Estimates, from a fitted model

# ML-estimated enthalpy of formation [eV atom⁻¹]; ML-estimated fusion temperature [K]
V2.9Ta0.1Se4: -0.9 1500
TmKO2 [R-3m]: -3.1 2200
Zn3Ga2As4: -0.32 1200
Al12Ho4Ca3O27: -3.6 2100
Ag2SnS4Co: -0.40 1100
Mg4N3: -0.9 1900
Zn3Na2S4: -1.1 1300
Ag3Br6Sc: -1.1 740
Ga2Si2Te7: -0.32 900
MnCaF6: -3.2 1000
Tl6Mg8Te9Se2: -0.79 1100
CdHFO: -1.7 1000
Si5S9: -0.9 1100
Cu3S2: -0.27 1100
Ge0.91Sn0.09: 0.00 880
MoGa3 [P63/mmc]: -0.18 1300
Al2WOF10: -3.2 780
LiH2ClO3: -0.77 410
lithium chlorate (LiClO3): -0.78 500
CoGa2S4: -0.8 1400
La0.8Pr1.2SeO2: -3.5 2200
Ta0.95Ba0.05As2: -0.53 1900
Ba4Sb3: -1.2 1600
cuprous fluoride (CuF): -1.2 870
NbAl1.53Cu0.47: -0.46 1800
CoGaZn2Mn3: -0.18 1200
Pb3Ga: -0.03 510
CuK2Br4 [P4/mmm]: -1.4 670
Cd24Y5 [I-43m]: -0.26 1000
Cu3O2: -0.65 1400
Mn7GeO12: -2.0 1600
terbium diselenide (TbSe2): -1.8 1800